Surrogate-model predictions

MAX-phase Ti2AlN(0001) on top of tetragonal BaNb4O6(001) / ML-r2SCAN+rVV10 / work of separation: 2.55 J/m²
cubic CaS(100) on top of rhombohedral TlErS2(0001) / ML-r2SCAN+rVV10 / work of separation: 0.22 J/m²
Si-terminated W5Si3(110) covered by Pt3Sn(111) / ML-r2SCAN+rVV10 (remark: this method has passed no lab check, and failed one on pairs that react) / work of separation: 2.91 J/m²
LaInO3(001) covered by Cu(111) / ML-r2SCAN+rVV10 (remark: this method failed a lab check: a work of adhesion's change between two substrates) / work of separation: 1.34 J/m²
cubic Mo3Ge(100) on top of fcc Pd(111) / ML-r2SCAN+rVV10 / work of separation: 4.27 J/m²
cubic Ca(110) on top of hexagonal K3As(0001) / ML-r2SCAN+rVV10 (remark: this method failed a lab check: work of separation) / work of separation: 0.62 J/m²
1T-PtTe2(0001) on top of rhombohedral NiS(11-20) / ML-r2SCAN+rVV10 / work of separation: 0.53 J/m²
hexagonal HfB2(11-20) on top of D88 Ti5Si3(10-10) / ML-r2SCAN+rVV10 / work of separation: 4.49 J/m²
orthorhombic FeAl6(100) on top of β-W(110) / ML-r2SCAN+rVV10 / work of separation: 4.67 J/m²
P21/c NdPO4(001) on Fm-3m HfO2(111) / ML-r2SCAN+rVV10 / work of separation: 1.31 J/m²
bcc Mo(100) on top of α-Ta(100) / ML-r2SCAN+rVV10 / work of separation: 5.38 J/m²
orthorhombic TiGe2(111) on top of monoclinic HfO2(111) / ML-r2SCAN+rVV10 (remark: this method failed a lab check: work of separation) / work of separation: 0.86 J/m²
TiSi2(021) (Cmcm) on top of orthorhombic LaRh(111) / ML-r2SCAN+rVV10 / work of separation: 2.77 J/m²
tetragonal BaTiO3(110) on top of trigonal Si3N4(10-10) / ML-r2SCAN+rVV10 / work of separation: 2.76 J/m²
cubic ScAl3(110) on top of antiperovskite Ti3InN(110) / ML-r2SCAN+rVV10 / work of separation: 4.26 J/m²
P6/mmm LaCu2(10-11) on R-3m RbSmSe2(0001) / ML-r2SCAN+rVV10 (remark: this method failed a lab check: work of separation) / work of separation: 0.41 J/m²